| crystal | space group | method | average interband ε₂ between 800 and 2500 nm |
|---|---|---|---|
| intermetallic MgAl5 | #182 | ML-DFT (r2SCAN) | 89.2 |
| NbZrCAs | P-3m1 | ML-DFT (r2SCAN) | 39.1 |
| intermetallic Ca2Zn3Pt | #166 | ML-DFT (r2SCAN) | 39.8 |
| magnesium zinc tantalum nitride (Mg2Zn3TaN6) | #12 | ML-DFT (r2SCAN) | 10.0 |
| silver gallium phosphide (Ag3Ga2P3) | #6 | ML-r2SCAN+rVV10 | 6.7 |
| intermetallic Y6Cu5Zn | #65 | ML-DFT (r2SCAN) | 32.5 |
| palladium niobium selenide (PdNb4Se8) | #194 | ML-DFT (r2SCAN) | 15.2 |
| scandium rhodium antimonide (Sc6RhSb2) | #189 | ML-DFT (r2SCAN) | 30.2 |
| Au4Al3Cu | Pmm2 | ML-DFT (r2SCAN) | 45.2 |
| intermetallic MgIn6Ga | #123 | ML-DFT (r2SCAN) | 87.4 |
| YTe2 | P63/mmc | ML-DFT (r2SCAN) | 4.6 |
| intermetallic Pd3PtCu12 | #123 | ML-DFT (r2SCAN) | 21.7 |
| radium yttrium germanide (Ra3Y7Ge4) | #12 | ML-DFT (r2SCAN) | 21.6 |
| intermetallic Mg4CrGaAu4 | #63 | ML-DFT (r2SCAN) | 58.2 |
| Pd5Si2F2 | I4/mmm | ML-DFT (r2SCAN) | 19.9 |
| intermetallic CuGa4Sn | #47 | ML-DFT (r2SCAN) | 80.2 |